formula, functional, unrelaxed work of separation W_sep [J/m^2]
Sn (101)/PtSe2 monolayer junction, ML-r2SCAN+rVV10, 0.48
Rh (100)/ZrNCl monolayer junction, ML-r2SCAN+rVV10, 0.54
Mo (110)/InSe monolayer junction, ML-r2SCAN+rVV10, 4.13
Ir (100)/HfSe2 monolayer junction, ML-r2SCAN+rVV10, 1.54
TaN (100)/α-In2Se3 monolayer (tetrahedral In down) junction, ML-r2SCAN+rVV10, 2.85
NbS2/phosphorene monolayer junction, ML-r2SCAN+rVV10, 0.36
TaSe2/arsenene monolayer junction, ML-r2SCAN+rVV10, 0.29
TaC (100)/PtS2 monolayer junction, ML-r2SCAN+rVV10, 1.27